{"compound": "AlAs1−xPx (x = 0.25)/InxGa1−xP (x = 0.75) interface on a (110) GaAs0.25P0.75 substrate", "method": "ML-HSE06+SOC", "remark": "this method failed a lab check", "valence band offset of AlAs0.75P0.25 with respect to In0.75Ga0.25P [eV]": -0.35}
{"compound": "In0.0625Ga0.9375As0.625P0.375/ZnS1−xTex (x = 0.75) interface on a (001) GaAs0.9375P0.0625 substrate", "method": "ML-HSE06+SOC", "remark": "this method failed a lab check", "valence band offset of In0.0625Ga0.9375As0.625P0.375 with respect to ZnS0.25Te0.75 [eV]": -0.21}
{"compound": "InxAl1−xAs (x = 0.5)/Hg0.25Mg0.75S0.875Te0.125 interface on a (110) AlAs substrate", "method": "ML-HSE06+SOC", "remark": "this method failed a lab check", "valence band offset of In0.5Al0.5As with respect to Hg0.25Mg0.75S0.875Te0.125 [eV]": 1.14}
{"compound": "GaAs1−xPx (x = 0.1875)/AlP1−xSbx (x = 0.4375) interface on a (001) GaAs substrate", "method": "ML-HSE06+SOC", "remark": "this method failed a lab check", "valence band offset of GaAs0.8125P0.1875 with respect to AlP0.5625Sb0.4375 [eV]": -0.07}
{"compound": "CdO/Mg0.375Cd0.1875Zn0.4375O interface on a (0001) ZnO substrate", "method": "ML-HSE06+SOC", "remark": "this method failed a lab check", "valence band offset of CdO with respect to Mg0.375Cd0.1875Zn0.4375O [eV]": 0.61}
{"compound": "GaAs1−xSbx (x = 0.5)/In0.6875Ga0.3125As0.4375Sb0.5625 interface on a (001) GaSb substrate", "method": "ML-HSE06+SOC", "remark": "this method failed a lab check", "valence band offset of GaAs0.5Sb0.5 with respect to In0.6875Ga0.3125As0.4375Sb0.5625 [eV]": 0.02}
{"compound": "Si1−xGex (x = 0.5)/Si1−xGex (x = 0.75) interface on a (001) Si0.6875Ge0.3125 substrate", "method": "ML-HSE06+SOC", "remark": "this method failed a lab check", "valence band offset of Si0.5Ge0.5 with respect to Si0.25Ge0.75 [eV]": -0.27}
{"compound": "InAs0.125P0.875/In0.625Al0.375As on In0.5Al0.5As(001)", "method": "ML-HSE06+SOC", "remark": "this method failed a lab check", "valence band offset of InAs0.125P0.875 with respect to In0.625Al0.375As [eV]": -0.20}
{"compound": "InAs0.1875P0.8125/Al0.8125Ga0.1875P on GaP(001)", "method": "ML-HSE06+SOC", "remark": "this method failed a lab check", "valence band offset of InAs0.1875P0.8125 with respect to Al0.8125Ga0.1875P [eV]": 0.98}
{"compound": "InP/In0.6875Al0.25Ga0.0625P interface on a (001) InAs substrate", "method": "ML-HSE06+SOC", "remark": "this method failed a lab check", "valence band offset of InP with respect to In0.6875Al0.25Ga0.0625P [eV]": -0.01}
{"compound": "GaAs0.125Sb0.875/InAs0.8125P0.1875 on AlAs0.4375Sb0.5625(001)", "method": "ML-HSE06+SOC", "remark": "this method failed a lab check", "valence band offset of GaAs0.125Sb0.875 with respect to InAs0.8125P0.1875 [eV]": 0.65}
{"compound": "ZnxCd1−xSe (x = 0.1875)/In0.375Al0.625As0.75Sb0.25 interface on a (001) InP substrate", "method": "ML-HSE06+SOC", "remark": "this method failed a lab check", "valence band offset of Zn0.1875Cd0.8125Se with respect to In0.375Al0.625As0.75Sb0.25 [eV]": -0.85}
{"compound": "Si1−xSnx (x = 0.0625)/Ge1−xSnx (x = 0.03125) interface on a (001) Si substrate", "method": "ML-HSE06+SOC", "remark": "this method failed a lab check", "valence band offset of Si0.9375Sn0.0625 with respect to Ge0.96875Sn0.03125 [eV]": -0.87}
{"compound": "In0.375Al0.25Ga0.375As0.375Sb0.625/In0.3125Al0.25Ga0.4375As0.8125Sb0.1875 on GaAs0.375Sb0.625(001)", "method": "ML-HSE06+SOC", "remark": "this method failed a lab check", "valence band offset of In0.375Al0.25Ga0.375As0.375Sb0.625 with respect to In0.3125Al0.25Ga0.4375As0.8125Sb0.1875 [eV]": 0.39}
{"compound": "Ge0.875Sn0.125/In0.3125Al0.6875P on In0.4375Ga0.5625P(001)", "method": "ML-HSE06+SOC", "remark": "this method failed a lab check", "valence band offset of Ge0.875Sn0.125 with respect to In0.3125Al0.6875P [eV]": 1.65}
{"compound": "InxGa1−xAs (x = 0.375)/Al0.625Ga0.375P0.25Sb0.75 interface on a (001) InP substrate", "method": "ML-HSE06+SOC", "remark": "this method failed a lab check", "valence band offset of In0.375Ga0.625As with respect to Al0.625Ga0.375P0.25Sb0.75 [eV]": -0.26}
{"compound": "Si1−xGex (x = 0.3125)/Si1−xSnx (x = 0.1875) interface on a (110) Ge substrate", "method": "ML-HSE06+SOC", "remark": "this method failed a lab check", "valence band offset of Si0.6875Ge0.3125 with respect to Si0.8125Sn0.1875 [eV]": -0.05}
{"compound": "AlP/AlxGa1−xAs (x = 0.9375) interface on a (001) Ge substrate", "method": "ML-HSE06+SOC", "remark": "this method failed a lab check", "valence band offset of AlP with respect to Al0.9375Ga0.0625As [eV]": -0.36}
{"compound": "Si1−xGex (x = 0.5625)/Si1−xGex (x = 0.1875) interface on a (001) Si0.6875Ge0.3125 substrate", "method": "ML-HSE06+SOC", "remark": "this method failed a lab check", "valence band offset of Si0.4375Ge0.5625 with respect to Si0.8125Ge0.1875 [eV]": 0.34}
{"compound": "GaAs/Hg0.3125Zn0.625Mg0.0625S interface on a (001) GaAs substrate", "method": "ML-HSE06+SOC", "remark": "this method failed a lab check", "valence band offset of GaAs with respect to Hg0.3125Zn0.625Mg0.0625S [eV]": 1.12}
{"compound": "InxAl1−xAs (x = 0.625)/InxGa1−xAs (x = 0.375) interface on a (001) InAs0.5P0.5 substrate", "method": "ML-HSE06+SOC", "remark": "this method failed a lab check", "valence band offset of In0.625Al0.375As with respect to In0.375Ga0.625As [eV]": -0.30}
{"compound": "InxGa1−xAs (x = 0.3125)/In0.3125Al0.5Ga0.1875As interface on a (001) GaP substrate", "method": "ML-HSE06+SOC", "remark": "this method failed a lab check", "valence band offset of In0.3125Ga0.6875As with respect to In0.3125Al0.5Ga0.1875As [eV]": 0.30}
{"compound": "In0.75Ga0.25As/AlAs on In0.625Al0.375As(001)", "method": "ML-HSE06+SOC", "remark": "this method failed a lab check", "valence band offset of In0.75Ga0.25As with respect to AlAs [eV]": 0.38}
{"compound": "CdSe/Zn0.0625Cd0.9375Se on Zn0.5625Cd0.4375Se(001)", "method": "ML-HSE06+SOC", "remark": "this method failed a lab check", "valence band offset of CdSe with respect to Zn0.0625Cd0.9375Se [eV]": 0.01}